Tl4Sn5S12 (P-1, triclinic) was studied in ML-hybrid DFT (HSE06), where its predicted electronic band gap equals 2.0 eV.
amorphous Ge13Se87 was studied in ML-r2SCAN+D3 (remark: a learned potential made the glass), where its predicted band gap Eg excluding band-tail states equals 1.7 eV.
Within ML-DFT (r2SCAN), LaYCu2O2Se2 (P4mm) is found to have an average electron effective mass of 0.3 mₑ.
Rb2HgSe (Fm-3m, cubic) (at 300 K) was studied in ML-r2SCAN+rVV10, where its isotopically pure κph equals 0.6 W/m·K.
Within ML-r2SCAN+rVV10, bilayer TaGa2Te3 (remark: this method failed a lab check) is found to have a work of separation of 0.31 J/m2.
Hf at the La position in LaYO3 (Pnma, orthorhombic) was studied in ML-hybrid DFT (HSE06) (remark: further charges may be stable), where its trap level Et − Ev (0/+) equals 5.1 eV.
Within ML-HSE06, on the structure from r2SCAN+U, Al2MoO6 (P4_2/mnm, tetragonal) is found to have an electronic part of the relative permittivity (εel) of 4.9.
CsSr3Y2ZnP5 (P4/nmm, tetragonal) was studied in ML-r2SCAN+rVV10, without spin-orbit coupling, over all directions, where its average electron effective mass equals 0.4 mₑ.